C7H11N3O5 [P21]; ML-r2SCAN+rVV10; estimated band gap 4.04 eV
Ru [Im-3m], dilute Rh solute; ML-r2SCAN; heat of solution from its element 0.03 eV
amorphous Zr90Y10 oxide; ML-r2SCAN (remark: a learned potential made the glass); static dielectric constant 23.7
AlCu5AsS4 [P63/m]; ML-HSE06; estimated band gap 0.00 eV
Ni<sub>4</sub>B<sub>3</sub> deposited on GaAs(110); ML-r2SCAN with HSE06 band edges (remark: this method failed a lab check); electron barrier 0.53 eV
LiCeYS4 [P21/m], (101) surface; ML-r2SCAN+rVV10; ionization energy 5.94 eV
Cu(111) in contact with HfSi<sub>2</sub>(101) (C49 type); ML-r2SCAN+rVV10 (remark: this method failed a lab check); work of separation 2.98 J/m²
face-centered cubic Pd, single selenium impurity atom; ML-r2SCAN; heat of solution from its element -0.06 eV
Pd<sub>2</sub>In<sub>3</sub> (01-12) [P-3m1]; ML-r2SCAN; work function 4.38 eV
interface of β-Al<sub>0.75</sub>In<sub>0.25</sub>GaO<sub>3</sub> with β-Al<sub>1.25</sub>Ga<sub>0.75</sub>O<sub>3</sub>, strained to β-AlIn<sub>0.25</sub>Ga<sub>0.75</sub>O<sub>3</sub> (−201); an ML model of a dielectric-dependent hybrid + spin-orbit coupling (remark: this method failed a lab check); electron barrier from the first layer into the second 0.50 eV
Pd<sub>5</sub>Ni<sub>6</sub> [P-3m1]; ML-r2SCAN, quasi-harmonic to first order; mean linear thermal expansion at 300 K by r2SCAN 13.2 10⁻⁶/K
YSm<sub>2</sub>N<sub>3</sub> [P-3m1], neutral missing nitrogen atom (v<sub>N</sub>), nitrogen-rich environment; ML-r2SCAN; formation energy 2.50 eV